# Approximate values from a learned model for materials that may not exist

Calculations on the TaCr2/GaSb(110) contact with ML-r2SCAN with HSE06 band edges (remark: this method failed a lab check) yield an n-type barrier height of 0.32 eV.
Calculations on the TiRe/AlGaN2(10-10) contact with ML-r2SCAN with HSE06 band edges (remark: this method failed a lab check) yield an n-type barrier height of 1.46 eV.
Calculations on the Au3Cu/Ge(110) contact with ML-r2SCAN with HSE06 band edges (remark: this method failed a lab check) yield an n-type barrier height of 0.64 eV.
Calculations on Nb3Au on O-terminated diamond(001) with ML-r2SCAN with HSE06 band edges (remark: this method failed a lab check) yield an n-type barrier height of 3.21 eV.
With ML-r2SCAN with HSE06 band edges, we obtain for Ni2Si on 6H-SiC(0001) (remark: this method failed a lab check) an n-type barrier height of 1.28 eV.
With ML-r2SCAN with HSE06 band edges, we obtain for LaRu2 on 3C-SiC(110) (remark: this method failed a lab check) an n-type barrier height of 0.56 eV.
With ML-r2SCAN with HSE06 band edges, we obtain for the C49-TiSi2/O-terminated diamond(110) contact (remark: this method failed a lab check) an n-type barrier height of 3.18 eV.
With ML-r2SCAN with HSE06 band edges, we obtain for ScIn3 on O-terminated diamond(110) (remark: this method failed a lab check) an n-type barrier height of 3.66 eV.